Key facts about R-3m La0.3Sb1.7Se3
• ML-estimated lattice constant c: 30.92 Å
Key facts about P4/mbm Sn18Zn11Eu8
• ML-estimated lattice constant c: 9.17 Å